Formula, Space group, Case, Functional, Remark, Formation energy with the Fermi level at midgap [eV]
In2Ti2O7, No. 12, "Sn_{In} defect, at the defect's most favorable μ limit", ML-r2SCAN with HSE06 band edges, further charges may be stable, -0.66
CaGe2O5, Pbam, "Li on Ca's site, in the growth that favours it most", ML-r2SCAN with HSE06 band edges, further charges may be stable, 1.24